ML-r²SCAN gives Cu2RhPd3 (P-3m1) a plasmonic quality −ε1/ε2 at 633 nm of 0.77.